ML-r²SCAN gives Au2Pd4Y4Zn3 (space group C2/m) a K/G of 3.75.
ML-r²SCAN gives InPt9Zr2 (space group P4/mmm) a K/G of 2.51.
ML-r²SCAN gives Pd6VZr (space group P4/mmm) a K/G of 2.11.
ML-r²SCAN predicts that Bi2GaMg4 (space group I-43m) has a K/G of 3.38.
ML-r²SCAN gives Na2LiY2Cd3Sb4 (space group P21) a K/G of 1.88.
ML-r2SCAN+rVV10 predicts that CaSrZnP2 (space group Cmc21) has a K/G of 1.55.
ML-r²SCAN gives Al4MoRhZr2 (space group Amm2) a K/G of 2.09.
ML-r²SCAN predicts that Au7Hg (space group R-3m) has a K/G of 8.03.
ML-r²SCAN predicts that TlCuS2 (space group I-42d) has a K/G of 2.77.
ML-r²SCAN gives Au4BaGa2Pd (space group P4/mmm) a K/G of 4.17.
ML-r²SCAN gives Co2CrGe3HfTi2 (space group P-6) a K/G of 1.64.
ML-r²SCAN predicts that Y3Ni3Ge2SbO14 (space group I222) has a K/G of 2.18.
ML-r²SCAN predicts that CaFeO6Sr3 (space group R-3c) has a K/G of 1.75.
ML-r²SCAN gives C2F5La4 (space group Immm) a K/G of 2.16.
ML-r²SCAN gives Ba8SbSn5 (space group I-4) a K/G of 1.85.
ML-r²SCAN predicts that Ca2Mg3Ni2 (space group C2/m) has a K/G of 1.95.
ML-r²SCAN predicts that Gd4Hg2O (space group I4/mmm) has a K/G of 2.32.
ML-r²SCAN gives Al4In3Si9Y15 (space group Pmm2) a K/G of 1.45.
ML-r²SCAN predicts that Ca6Fe2Pr3Si14 (space group P4/nmm) has a K/G of 1.46.
ML-r²SCAN predicts that Al6CoCu2Pd3Y10 (space group Ima2) has a K/G of 2.13.
ML-r2SCAN+rVV10 predicts that Sr2MgAg3Sb4 (space group P-4m2) has a K/G of 2.71.
ML-r2SCAN+rVV10 predicts that FeI12Sc7 (space group R-3) has a K/G of 1.40.
ML-r²SCAN predicts that Fe7La12Sn16Zr (space group C2/m) has a K/G of 1.76.
ML-r2SCAN+rVV10 predicts that Ca9Ge4S14 (space group P63mc) has a K/G of 1.76.
ML-r²SCAN predicts that BaLa14Mg (space group P4/mmm) has a K/G of 1.54.
ML-r²SCAN predicts that B2BeTe4 (space group Cc) has a K/G of 1.239.
ML-r²SCAN predicts that Au3GeBi2 (space group Pm) has a K/G of 4.73.
ML-r2SCAN+rVV10 predicts that KSn2Te2S4 (space group I4/mmm) has a K/G of 2.24.
ML-r²SCAN gives Ga3La2Zn (space group P-6m2) a K/G of 1.43.
ML-r²SCAN gives Sr3Cu10B3Te3Se13 (space group P4/mmm) a K/G of 2.33.
ML-r²SCAN gives Mg4PtAuN2 (space group Amm2) a K/G of 2.12.
ML-r2SCAN+U gives rubidium dititanate (space group C2/m) a K/G of 2.10.